Estimates from a network trained on simulations (not calculations).

compound, space group, functional, conduction-band effective mass along c [m_e]
Sr4AsBr5, C2/m, ML-r²SCAN+rVV10, 0.4
Ca6NiVO8, P4/mmm, ML-r²SCAN+U, 3
KLiThBr6, P-31c, ML-r²SCAN+rVV10, 47
NiGaClO6, P-31c, ML-r²SCAN, 4
NaMnCdF5, P-1, ML-r²SCAN, 0.6
FrRuO4F, C2/m, ML-r²SCAN, 8
BaMgTi2Al2N6, Cmcm, ML-r²SCAN, 1.2
DyGa3C3, P63/mmc, ML-r²SCAN, 0.6